Estimates, from a fitted model

For each compound: ML-estimated band gap [eV]; ML-estimated compression modulus [gigapascals]; ML-estimated ΔH_f [eV/atom]
rhombohedral Bi1.51Sb0.49Te2S (R-3m) | 0.28 41.1 -0.21
hexagonal CsSrPbO3F (P-6m2) | 2.53 61 -2.15
KAlZr2S6 | 2.38 28.4 -1.70
SbS0.8Te0.2I | 1.67 20.0 -0.29
Fe0.2Sc0.8I3O9 | 2.82 42.4 -0.96
SrCuGeS4 | 2.49 43.7 -1.03
Sn0.75Pd0.25I2 | 1.82 15.8 -0.45
CsPd0.05Pt0.95Cl3 | 1.98 13.8 -1.29
MnVSe3 | 0.79 49.7 -0.80
CsPb2Br1.4Cl3.6 | 4.15 15.9 -1.45
Fe3NiBr8 | 3.51 19.9 -0.78
Ti0.99Nb0.01Se2 | 0.06 37.8 -1.22
PtTbO3 | 1.16 200 -2.29
Cu0.95Ag0.05GaTe2 | 1.26 49.4 -0.35
CsTm2Ag3Te5 | 1.28 33.4 -0.96
tetragonal Zn0.96Sr0.04HgS4C4N4 (I-4) | 3.32 12.1 0.15
Br0.08I0.92 | 1.21 8.1 -0.06
Na2MnSe10 | 1.55 21.5 -0.44
Sm2Si0.01Se0.99O2 | 3.47 109 -3.51
LiIn0.25Te2Ga0.75 | 1.86 30.3 -0.70
La2Mn(SeS)2 | 1.76 62 -1.99
Na2Sr0.96Eu0.04SnS4 | 2.97 31.8 -1.38
MgScGa0.7In0.3S4 | 2.76 71 -1.56
CeCrOSe1.92S0.08 | 0.62 97 -2.04